Estimates from a network trained on simulations:

Within ML-DFT-r2SCAN, the (110) Ca₂Pt₂Y surface in P4/mbm is found to have a surface energy of 0.97 J m-2.
Within ML-r2SCAN+rVV10, the (221) Cl₆GdRb₃ surface in P4̄m2 is found to have a surface energy of 0.26 J m-2.
Within ML-r2SCAN+rVV10, the (100) surface of Cu9Al2Ge in P4/mmm is found to have a surface energy of 1.80 J m-2.
The (102) surface of Sr2Ga in Pnma was studied in ML-r2SCAN+rVV10, where its surface energy equals 0.60 J m-2.
the (111) N₄Sc₃W surface in Pm3̄m was studied in ML-DFT-PBEsol, where its surface energy equals 2.32 J m-2.
Within ML-r2SCAN+rVV10, the (112̄0) Na₂S₄SnSr surface in R3c is found to have a surface energy of 0.52 J m-2.
Within ML-DFT (LDA), the (11-21) surface of MnFeZn6 in P-6m2 is found to have a surface energy of 1.44 J m-2.
Within ML-DFT-r2SCAN, the (110) O₆Ra₂SbTb surface in Fm3̄m is found to have a surface energy of 1.42 J m-2.
Within ML-DFT-r2SCAN, the (101̄7) C₄GaW₂Zr₃ surface in P6₃/mmc is found to have a surface energy of 2.30 J m-2.
Within ML-DFT-r2SCAN, the (101̄) Ca₄Pt₂Sr surface in P2₁/m is found to have a surface energy of 0.53 J m-2.
The (111) surface of Y4Ag3Sn3P16Pd3 in P4/mmm was studied in ML-DFT-r2SCAN, where its surface energy equals 0.85 J m-2.
Within ML-r2SCAN+rVV10, the (001) InPbSn₂ surface in I4̄2d is found to have a surface energy of 0.53 J m-2.
the (0001) H₄₈K₁₆LiMo₇V₈ surface in R3m was studied in ML-r2SCAN+rVV10, where its surface energy equals 0.39 J m-2.
Within ML-DFT-r2SCAN, the (011) O₁₂Sm₅TaTh surface in P1 is found to have a surface energy of 1.09 J m-2.
Within ML-DFT-r2SCAN, the (110) H₈HfSc₃ surface in Cmmm is found to have a surface energy of 1.32 J m-2.
the (0001) AuBe₈ surface in R3̄ was studied in ML-DFT-r2SCAN, where its surface energy equals 1.34 J m-2.